Estimates for ideal, clean interfaces

{"compound": "Ti3AlC (111)/Al (110)", "method": "ML-predicted r2SCAN+rVV10", "work of separation [J/m²]": 3}
{"compound": "Ag3Sn (001)/CuGaO2 (01-12)", "method": "ML-predicted r2SCAN+rVV10", "remark": "this method failed a lab check: work of separation", "work of separation [J/m²]": 0.8}
{"compound": "AlB2 (0001)/KAlF4 (102)", "method": "ML-predicted r2SCAN+rVV10", "remark": "this method failed a lab check: work of separation", "work of separation [J/m²]": 0.3}
{"compound": "P63/mmc V2GaC(0001) on Cc Cu2SnS3(010)", "method": "ML-predicted r2SCAN+rVV10", "remark": "this method failed a lab check: work of separation", "work of separation [J/m²]": 3.5}
{"compound": "Pt(001) on ZrO2(110) (polar orthorhombic hafnia structure)", "method": "ML-predicted r2SCAN+rVV10", "remark": "this method failed a lab check: a work of adhesion's change between two substrates", "work of separation [J/m²]": 1.7}
{"compound": "Pmmn Cu3Al(100) on P6/mmm LaCu2(10-10)", "method": "ML-predicted r2SCAN+rVV10", "work of separation [J/m²]": 2.7}
{"compound": "V2C (110)/Sr3GeO (100)", "method": "ML-predicted r2SCAN+rVV10", "remark": "this method failed a lab check: work of separation", "work of separation [J/m²]": 2.3}
{"compound": "NiSi2 (111)/AcH2 (111)", "method": "ML-predicted r2SCAN+rVV10", "work of separation [J/m²]": 1.7}
{"compound": "NbSi2 (0001)/AgMg (110) interface", "method": "ML-predicted r2SCAN+rVV10", "remark": "this method has passed no lab check, and failed one on pairs that react", "work of separation [J/m²]": 2.3}
{"compound": "R-3c NdAlO3(11-20) on P-43m Cu3VS4(100)", "method": "ML-predicted r2SCAN+rVV10", "work of separation [J/m²]": 0.7}
{"compound": "Pnma Sr2Si(001) on I4/mmm SrO2(001)", "method": "ML-predicted r2SCAN+rVV10", "work of separation [J/m²]": 1.4}
{"compound": "Cs (110)/NdRhO3 (100)", "method": "ML-predicted r2SCAN+rVV10", "remark": "this method failed a lab check: work of separation", "work of separation [J/m²]": 1.5}